A fitted model's guesses for materials that may not exist (not calculations)

ML-r2SCAN predicts that a Ca2ZnP2(100) slab [Ibam] has an ionisation energy of 3.4 eV.
ML-r2SCAN gives HfPt3 [Pmmn] a Drude plasma energy ħΩ_p of 3.1 eV.
ML-r2SCAN gives a-Te0.66Ti0.25Se0.09 (remark: a learned potential made the glass) a static dielectric constant ε0 of 27.
ML-r2SCAN+rVV10 predicts that a HgZnS2(010) slab [Pna21] (from the bulk band edges) has an ionisation energy of 6.1 eV.